Properties predicted by machine learning for real and hypothetical materials (not first-principles results).

Formula & Functional & Remark & Result \\
\hline
LaScO3/BiIn0.5Ga0.5O3 heterojunction (substrate: PrScO3(001)) & an ML model of a dielectric-dependent hybrid + SOC & this method failed a lab check & E_c(BiGa0.5In0.5O3) - E_c(LaScO3) -1.94 eV \\
β-Ga1.75In0.25O3/β-Al1.25In0.25Ga0.5O3 heterojunction (substrate: β-Al1.5Ga0.5O3(−201)) & an ML model of a dielectric-dependent hybrid + SOC & this method failed a lab check & E_c(β-Al1.25In0.25Ga0.5O3) - E_c(β-In0.25Ga1.75O3) 0.87 eV \\
BaTiO3/Na0.5K0.5SbO3 heterojunction (substrate: KTa0.5Nb0.5O3(001)) & an ML model of a dielectric-dependent hybrid + SOC & this method failed a lab check & E_c(K0.5Na0.5SbO3) - E_c(BaTiO3) -1.86 eV \\
SrTiO3/NaTaO3 heterojunction (substrate: KTaO3(001)) & an ML model of a dielectric-dependent hybrid + SOC & this method failed a lab check & E_c(NaTaO3) - E_c(SrTiO3) 0.29 eV \\
β-AlGa0.5In0.5O3/β-Ga1.5Al0.5O3 heterojunction (substrate: β-Al1.5Ga0.5O3(010)) & an ML model of a dielectric-dependent hybrid + SOC & this method failed a lab check & E_c(β-Al0.5Ga1.5O3) - E_c(β-AlIn0.5Ga0.5O3) 0.62 eV \\
BaTiO3/LaSc0.75Ga0.25O3 heterojunction (substrate: LaScO3(001)) & an ML model of a dielectric-dependent hybrid + SOC & this method failed a lab check & E_c(LaGa0.25Sc0.75O3) - E_c(BaTiO3) 2.92 eV \\
LaInO3/KTaO3 on PbSnO3(001) & an ML model of a dielectric-dependent hybrid + SOC & this method failed a lab check & E_c(KTaO3) - E_c(LaInO3) -1.33 eV \\
β-Al0.75In0.25GaO3/β-Al1.5In0.5O3 on β-Ga2O3(010) & an ML model of a dielectric-dependent hybrid + SOC & this method failed a lab check & E_c(β-Al1.5In0.5O3) - E_c(β-Al0.75In0.25GaO3) 0.30 eV \\
β-AlGa0.75In0.25O3/β-AlGaO3 heterojunction (substrate: β-Al0.75Ga1.25O3(001)) & an ML model of a dielectric-dependent hybrid + SOC & this method failed a lab check & E_c(β-AlGaO3) - E_c(β-AlIn0.25Ga0.75O3) 0.44 eV \\
K0.5Ag0.5TaO3/CaTi0.75Ge0.25O3 on SrTiO3(001) & an ML model of a dielectric-dependent hybrid + SOC & this method failed a lab check & E_c(CaTi0.75Ge0.25O3) - E_c(K0.5Ag0.5TaO3) 0.19 eV \\
β-In0.5Al1.5O3/β-Ga2O3 heterojunction (substrate: β-Al1.5Ga0.5O3(010)) & an ML model of a dielectric-dependent hybrid + SOC & this method failed a lab check & E_c(β-Ga2O3) - E_c(β-Al1.5In0.5O3) -0.77 eV \\
β-Ga0.75Al1.25O3/β-Ga2O3 heterojunction (substrate: β-Al1.25In0.25Ga0.5O3(−201)) & an ML model of a dielectric-dependent hybrid + SOC & this method failed a lab check & E_c(β-Ga2O3) - E_c(β-Al1.25Ga0.75O3) -1.06 eV \\